Machine-learning estimates, not calculations

- I-42d MgGeAs<sub>2</sub>(100) grown on Pa-3 PtP<sub>2</sub>(100): estimated r2SCAN+rVV10 work per unit area to separate the interface into two free surfaces 1.5 J m-2
- P6<sub>3</sub>mc MoN(11-20) grown on Pm-3m ScPd<sub>3</sub>(110): estimated r2SCAN+rVV10 work per unit area to separate the interface into two free surfaces 3.2 J m-2
- P6<sub>3</sub>/mmc PdTe(10-10) grown on Fd-3m SrPd<sub>2</sub>(100): estimated r2SCAN+rVV10 work per unit area to separate the interface into two free surfaces 2 J m-2
- Fd-3m HfMo2(100) on P63/mmc Sr(0001): estimated r2SCAN+rVV10 work per unit area to separate the interface into two free surfaces 2.1 J m-2
- Im-3m Ta(100) grown on Cmcm ScGe<sub>2</sub>(010): estimated r2SCAN+rVV10 work per unit area to separate the interface into two free surfaces 4.1 J m-2
- P6<sub>4</sub>22 TaSi<sub>2</sub>(10-11) grown on P6<sub>3</sub>/mmc PtSn(10-11): estimated r2SCAN+rVV10 work per unit area to separate the interface into two free surfaces 2.9 J m-2
- I-42d CuInSe2(110) on Pm-3m Ca3SnO(110): estimated r2SCAN+rVV10 work per unit area to separate the interface into two free surfaces 1.4 J m-2
- P63/mmc NiSb(0001) on Fd-3m C(111): estimated r2SCAN+rVV10 (remark: this method failed a lab check: work of separation) work per unit area to separate the interface into two free surfaces 4.2 J m-2